Output of a DFT surrogate for known or invented materials (not first-principles results)

[ML-HSE] In1 Na1 Te1 (space group R3m, #160): predicted energy band gap = 1.1 eV
[ML-r2SCAN+rVV10 with HSE06 band edges] Ba3 S5 Ti1 (space group I4/mcm, #140), bromine-for-sulfur substitution (remark: further charges may be stable): E(+/0) - E_VBM = 2.1 eV
[ML-HSE06 + SOC] junction between InAs and CdS, strained to InP (001) (remark: this method failed a lab check): conduction band step from InAs to CdS = 0.3 eV
[ML-r2SCAN+rVV10] Cl1 Cs2 La1 O12 Sb4 (space group R-3, #148): B0 = 46 GPa
[an ML model of a dielectric-dependent hybrid + SOC] junction between β-Al1.5Ga0.5O3 and β-AlGaO3, strained to β-Ga2O3 (−201) (remark: this method failed a lab check): conduction band step from β-Al1.5Ga0.5O3 to β-AlGaO3 = -0.4 eV
[ML-r²SCAN] La3 N4 Na2 (space group Immm, #71), neutral nitrogen vacancy, nitrogen-rich environment: E_f = -0.1 eV
[ML-r2SCAN and r2SCAN+rVV10] RbZnNpTe3 (space group Cmcm): optical dielectric constant = 6.7
[ML-HSE] BaSr2(CO3)2F2 (space group Cmcm): static relative permittivity = 8
[ML-r2SCAN+rVV10] Zn(0001) bonded to MnP-structured PtSi(011) (remark: this method failed a lab check): interfacial work of separation = 1.6 J m-2
[ML-r2SCAN+rVV10] Pnma PtSi(011) on Fm-3m K2S(111) (remark: this method failed a lab check): interfacial work of separation = 0.8 J m-2
[ML-r²SCAN] Al4 W11 (space group P42/mnm, #136): predicted energy band gap = 0.0 eV
[ML-HSE] Lu4Zr3Zn4Mo2O22 (space group P21/c): static relative permittivity = 31
[ML-r²SCAN] V2FeIn (space group Ama2), (110) surface: E_vac − EF = 4.4 eV
[ML-r²SCAN] Ba1 In2 Zn2 (space group I4/mmm, #139): formation energy per atom = -0.4 eV/atom
[ML-r2SCAN+rVV10] a-Si0.61La0.34B0.05OxNy (N/(N+O) = 0.45) (remark: a learned potential made the glass): gravimetric density = 4.3 g cm⁻³
[ML-r2SCAN with HSE06 band edges] Sr3Al6Ga2P10 (space group P-1), Ga on Al's site, in the growth that favours it most (remark: further charges may be stable): E_form (EF at midgap) = 0.1 eV
[ML-HSE] TlCu7Ge2BiO9 (space group P63), Tl on Bi's site (remark: further charges may be stable): E(+/0) - E_VBM = 0.4 eV
[ML-r2SCAN on a learned potential's paths] Ba4 Hf1 O12 Sn3 (space group I4mm, #107), barium diffusing interstitially, ion charge: 2, path: the easiest: barrier height for migration = 0.4 eV
[ML-r2SCAN+rVV10] Sb (space group R-3m, #166), dilute Ba solute: E_sol relative to the pure solute element = -1.1 eV
[ML-r2SCAN+rVV10] AlAsO4(10-12)/CuInSe2(110) stack (remark: this method failed a lab check): interfacial work of separation = 1.0 J m-2
[ML-HSE] AgAlO2 (space group R-3m), interstitial H (remark: further charges may be stable): E(+/0) - E_VBM = 2.2 eV
[ML-r²SCAN] CaAg4Ga (space group F-43m): B0 = 76 GPa
[ML-r²SCAN] Al2 Gd1 Lu1 O6 (100) surface (space group Pmn21, #31): IP = 6.0 eV
[ML-r²SCAN] Ag1 Cs2 F9 Ir1 Sc1 (space group C2, #5): optical dielectric constant = 2.5